glassy (SrO)0.974(Ga2O3)0.026 / ML-r2SCAN+rVV10 (remark: a learned potential made the glass) / Young's modulus (Y) 51.8 GPa